Surrogate-model predictions

Al(111) [Fm-3m] on GeS(001) [Pnma] / estimated r²SCAN+rVV10 (remark: this method failed a lab check: work of separation) / work of separation per unit area: 0.45 J/m2
YPd3(110) [Pm-3m] on ZnGa2O4(110) [Fd-3m] / estimated r²SCAN+rVV10 (remark: this method failed a lab check: work of separation) / work of separation per unit area: 2.32 J/m2
YSi2(11-20) [P6/mmm] on TmAu(100) [Pm-3m] / estimated r²SCAN+rVV10 / work of separation per unit area: 2.47 J/m2
Pm-3m MgAg(111) on P-3m1 Sc2C(01-11) / estimated r²SCAN+rVV10 / work of separation per unit area: 1.89 J/m2
Ti3B4(001) [Immm] on Xe(110) [Fm-3m] / estimated r²SCAN+rVV10 (remark: this method failed a lab check: work of separation) / work of separation per unit area: 0.22 J/m2
Ti3Se4(10-10) [P6_3/m] on SiO2(100) [I-42d] / estimated r²SCAN+rVV10 (remark: this method failed a lab check: work of separation) / work of separation per unit area: 2.05 J/m2
Mg2GeO4(110) [Fd-3m] on HgCdTe2(100) [P-4m2] [zincblende (110)] / estimated r²SCAN+rVV10 / work of separation per unit area: 0.56 J/m2
ZrC(100) [Fm-3m] on IrF3(10-14) [R-3c] / estimated r²SCAN+rVV10 (remark: this method failed a lab check: work of separation) / work of separation per unit area: 2.72 J/m2
PtSb(10-10) [P6_3/mmc] on LaRu2(100) [Fd-3m] / estimated r²SCAN+rVV10 / work of separation per unit area: 2.54 J/m2
R-3m Sb2Te3(0001) on C2/m AlNbO4(20-1) / estimated r²SCAN+rVV10 / work of separation per unit area: 0.22 J/m2
CdS(110) [F-43m] on ZrO2(110) [Pca2_1] / estimated r²SCAN+rVV10 / work of separation per unit area: 0.94 J/m2
FeNi(001) [P4/mmm] on HfZrO4(001) [P-1] [baddeleyite (001)] / estimated r²SCAN+rVV10 (remark: this method failed a lab check: work of separation) / work of separation per unit area: 1.86 J/m2
La2O3(0001) [P-3m1] on CuBS2(110) [I-42d] / estimated r²SCAN+rVV10 / work of separation per unit area: 0.68 J/m2
NdCd(110) [Pm-3m] on CoSn2(100) [I4/mcm] / estimated r²SCAN+rVV10 / work of separation per unit area: 1.85 J/m2
Pt3Si(10-1) [C2/m] on KH(110) [Fm-3m] / estimated r²SCAN+rVV10 (remark: this method failed a lab check: work of separation) / work of separation per unit area: 1.66 J/m2
Yb(111) [Fm-3m] on W2B(101) [I4/mcm] / estimated r²SCAN+rVV10 / work of separation per unit area: 2.79 J/m2
Fm-3m K2PdCl6(110) on I4/mmm CaO2(001) / estimated r²SCAN+rVV10 / work of separation per unit area: 0.28 J/m2
P-6m2 MoC(10-10) on Fm-3m MgO(100) / estimated r²SCAN+rVV10 (remark: this method failed a lab check: work of separation) / work of separation per unit area: 1.11 J/m2
Au(100) [Fm-3m] on AlP(110) [F-43m] / estimated r²SCAN+rVV10 (remark: this method failed a lab check: work of separation) / work of separation per unit area: 1.59 J/m2
ScGe(010) [Cmcm] on La(110) [Fm-3m] / estimated r²SCAN+rVV10 / work of separation per unit area: 1.79 J/m2
I-4 Zr3Te(100) on Fm-3m TbAs(100) / estimated r²SCAN+rVV10 / work of separation per unit area: 1.9 J/m2
SrAg5(10-10) [P6/mmm] on InVO4(010) [Cmcm] / estimated r²SCAN+rVV10 (remark: this method failed a lab check: work of separation) / work of separation per unit area: 2.05 J/m2
TaB2(0001) [P6/mmm] on YPt2(100) [Fd-3m] / estimated r²SCAN+rVV10 / work of separation per unit area: 4.34 J/m2
Nb3Se4(10-10) [P6_3/m] on AlAs(110) [F-43m] / estimated r²SCAN+rVV10 (remark: this method failed a lab check: work of separation) / work of separation per unit area: 0.93 J/m2